ML-r2SCAN gives amorphous Ge₅S₈Sb₂₂Te₆₅ (remark: a learned potential made the glass) a static relative permittivity of 39.0.
ML-r²SCAN+rVV10 with HSE06 band edges gives monoclinic TaAs₂(101̄) deposited on cubic CuI(110) (remark: this method failed a lab check) an n-type Schottky barrier of 1.95 eV.
ML-r2SCAN gives B₂C₉Cr₁₈Lu₆ in C2/m, No. 12 a room-temperature resistivity of 120 μΩ·cm.
an ML model of the study of adsorption in HSE06+D4 (starting from r²SCAN's structures) predicts that the (010) facet of BeMgO₄Zn₂ in Pmn2₁, No. 31 has a HSE06-D4 E_ad of F of 1.38 eV.
ML-evGW0 predicts that Al₄CrGeInSe₆Te in P1̄, No. 2 has an estimated E_gap of 1.60 eV.
ML-HSE06 gives BiLiS₂ in I4₁/amd, No. 141 an electronic dielectric constant of 14.7.
ML-r2SCAN predicts that the (11-3) surface of Nd2Ti3Ru4 in P21/c has a specific surface energy of 1.68 J m-2.
ML-r2SCAN predicts that O₆Pt₂Rb₃ in R3̄, No. 148 has a heat of formation of -1.09 eV per atom.
ML-r²SCAN+U predicts that AlCrO₄ in I4₁22, No. 98 has a hole effective mass m_h* of 4.7 mₑ.
ML-r²SCAN+rVV10 predicts that Ba3YMnS6 in R-3c has a Drude plasma energy ħΩ_p of 1.00 eV.
ML-r²SCAN+rVV10 with HSE06 band edges predicts that cubic RbCl(110) on cubic RbI(110) has a valence band step from RbI to RbCl of -1.39 eV.
ML-HSE06+SOC gives ZnS0.4375Se0.5625/In0.6875Al0.1875Ga0.125As0.8125Sb0.1875 on GaAs(001) (remark: this method failed a lab check) a conduction band step from ZnS₀.₄₃₇₅Se₀.₅₆₂₅ to In₀.₆₈₇₅Al₀.₁₈₇₅Ga₀.₁₂₅As₀.₈₁₂₅Sb₀.₁₈₇₅ of -0.44 eV.
an ML model of a learned potential gives amorphous As₂₆Ge₁₅S₃₇Sb₂₂ a density (d) of 4.17 g/cm³.
ML-r²SCAN+rVV10 with HSE06 band edges predicts that the point defect S_As in As₃GeSi₂ in C2/m, No. 12 (Δμ at the growth limit of lowest defect ΔH_f) (remark: further charges may be stable) has a defect formation energy E^f for a mid-gap Fermi level of 1.11 eV.
ML-r2SCAN predicts that ClCr₂K₃O₇ in P6₃/mmc, No. 194 has an ε_s of 6.49.
ML-r2SCAN gives Ir₄Mg₂Si₁₅TeZn₂ in Pmm2, No. 25 a B_0 of 128 GPa.